FeN₃ is characterized by an ML-estimated melting point of 832 K.
Working with WCl₄ (tungsten tetrachloride)? Remember its ML-estimated T_m is 678 K.
The ML-estimated melting temperature of BaTmAgSe₃, for what it's worth, is 1556 kelvins.